A fitted model's guesses for possibly hypothetical materials

Formula  Symmetry  System  Functional  Remark  Result
film of InSe(0001) (P63/mmc) on tetragonal Si3Ge(110) [diamond structure (100)]  -  -  ML-r2SCAN+rVV10 with HSE06 band edges  -  valence offset (film less substrate) -0.37 eV
amorphous P79Te21 oxide  -  -  ML-r2SCAN with HSE06's shift  a learned potential made the glass; this method failed a lab check  predicted Tauc gap 4.39 eV
YSc2Al5  I4/mmm  -  ML-r2SCAN meta-GGA  -  predicted band gap 0.00 eV
rhombohedral N2O2Pd  R-3m  (10-14) facet, from the bulk band edges  ML-HSE06 hybrid DFT  -  ionization potential 7.51 eV